Estimated by a model fitted to DFT

Q: What does ML-predicted r²SCAN+rVV10 give for B35 CoSn(20-21) on tetragonal CoPt(001)?
A: The interface separation energy is 3.44 J/m2.

Q: What does ML-predicted r²SCAN+rVV10 give for Pm-3m YbHg(111) on Pa-3 PdAs2(111)?
A: The interface separation energy is 2.66 J/m2.

Q: What does ML-predicted r²SCAN+rVV10 give for orthorhombic ScGe2(010) on face-centered cubic Au(111)?
A: The interface separation energy is 2.5 J/m2.

Task: estimate the ML-predicted r²SCAN+rVV10 result for Fm-3m AcH2(110) on P6/mmm VB2(10-12).
Answer: interface separation energy 1.9 J/m2

Task: estimate the ML-predicted r²SCAN+rVV10 result for L12 Ni3Si(100) on monoclinic NbSb2(10-1).
Answer: interface separation energy 2.73 J/m2

Task: estimate the ML-predicted r²SCAN+rVV10 result for P63/mmc Tb(10-10) on P4/nmm LaOCl(001) (remark: this method failed a lab check: work of separation).
Answer: interface separation energy 0.54 J/m2

Task: estimate the ML-predicted r²SCAN+rVV10 result for cubic FeNi3(111) on rhombohedral NiTiO3(0001) (remark: this method failed a lab check: work of separation).
Answer: interface separation energy 0.96 J/m2

Q: What does ML-predicted r²SCAN+rVV10 give for hexagonal TaB2(0001) on face-centered cubic Al(110)?
A: The interface separation energy is 3.89 J/m2.

Q: What does ML-predicted r²SCAN+rVV10 give for tetragonal SnO2(110) on orthorhombic PtO2(010)?
A: The interface separation energy is 1.98 J/m2.

Q: What does ML-predicted r²SCAN+rVV10 give for hexagonal MgB2(0001) on trigonal Rb2PtC2(11-20) (remark: this method failed a lab check: work of separation)?
A: The interface separation energy is 1.25 J/m2.

Task: estimate the ML-predicted r²SCAN+rVV10 result for cubic KZnF3(110) on tetragonal LaCuOSe(102).
Answer: interface separation energy 0.99 J/m2

Q: What does ML-predicted r²SCAN+rVV10 give for Pm-3n Cr3Si(110) on P4/mmm CoPt(101)?
A: The interface separation energy is 4.55 J/m2.